ML estimates for real and hypothetical materials (not first-principles results).

[ML-r2SCAN] hexagonal NiMg6(10-11) surface (space group #176): specific surface energy = 0.89 J m⁻²